All values below are estimates from a machine-learned model of what the named method would give, not calculations or measurements. Some random noise has been added.

The entry for iridium oxide (110) covered first with 13.8 atoms/nm² of chromium and then with nickel(111) (remark: this method has passed no lab check, and failed one on pairs that react) records the estimated r2SCAN+rVV10 separation energy per unit area (after relaxation, impurity kept on the side that minimizes the energy) as 5.29 J/m2.
Modelling a-La2O3 on silicon(001) with indium substituting for Si at the interface (remark: an idealized interface; a learned potential made the glass) with estimated r2SCAN, one finds that the solute segregation energy (energy with the dopant at its preferred interface site less that with it in the semiconductor) is about -0.48 eV.
In the case of copper(111)/molybdenum trioxide (100) with chlorine at 0.60 monolayer coverage between film and substrate (remark: not checked against measurements), the relaxed work of separation (cost per unit area of detaching the film, with the impurity on the more favourable face) from estimated r2SCAN is about 0.0 J/m2.
For the pair binding energy (> 0 is attractive) for neutral pair from neutral constituents for O on S's site next to interstitial Pd in 2H-MoS2 (P63/mmc), the estimated HSE06 value is about 0.70 eV.
The estimated HSE06 binding energy (positive if they attract) (between neutral defects) for a defect pair of an interstitial Pd atom and Pd at a substitutional site in Si is 1.9 eV.
The dopant segregation energy (positive if the dopant prefers the semiconductor interior to every interface site) that estimated r2SCAN assigns to carbon on a host lattice site in the interfacial region of osmium (hcp)/germanium(001) (remark: an idealized interface) is about -1.3 eV.
For reference, the estimated HSE06 trapping energy (energy released when the neutral cluster binds one more neutral interstitial) for one hafnium atom in an interstitial position bound to the S3V complex in diamond cubic Si (Fd-3m) is 2.43 eV.
For a film of niobium(110) on TiAl-terminated Ti3AlC(111) with 8.9e14 atoms/cm² of sulfur at the interface (remark: this method has passed no lab check, and failed one on pairs that react), the relaxed separation work at the estimated r2SCAN+rVV10 level of theory is 2.9 J/m2.
What does estimated r2SCAN+rVV10 give for the relaxed separation work (lower of the values for leaving the impurity on the film or on the substrate) of Pt3Sn(111)/Pd-terminated PdCoO2(0001) with fluorine at a dose of 9.0e14 cm^-2 between film and substrate (remark: this method has passed no lab check, and failed one on pairs that react)? 1.76 J/m2.
As for a film of rhodium(111) on rutile-type titanium dioxide (110) with 7.8 atoms of sulfur per square nanometre at the interface (remark: not checked against measurements), the relaxed work of separation (impurity left on the energetically preferred surface) with estimated r2SCAN comes out at 0.09 J/m2.
Checked the estimated HSE06 complex binding energy (positive if bound) for neutral pair from neutral constituents for the (Ga_Ge + Nb_Ge) complex in zinc-blende GeSi (F4̄3m, an ordered alloy) and got about 0.7 eV.
The estimated HSE06 result for the binding energy Eb (energy released on pairing) for neutral pair from neutral constituents of a pair made of an interstitial W atom and Y substituting for Si (W_i–Y_Si) in zinc-blende SiGe (ordered alloy) is 1.9 eV.
With the estimated HSE06 functional, the complex binding energy for neutral pair from neutral constituents (isolated defects minus complex) for the Ta–Mg complex (Ta_i–Mg_Ge) in α-germanium works out to 2.0 eV.
Within the estimated r2SCAN approximation, the relaxed separation work (lower of the values for leaving the impurity on the film or on the substrate) for a film of bismuth(0001) on cobalt disilicide (111) with 8.2e14 atoms/cm² of oxygen at the interface (remark: not checked against measurements) takes the value about 0.1 J/m2.
Result for a vacancy–Te defect pair (V_F–Te_F) in fluorite CaF2, estimated HSE06 level, pair binding energy (neutral defects, isolated defects minus complex): about 3.9 eV.
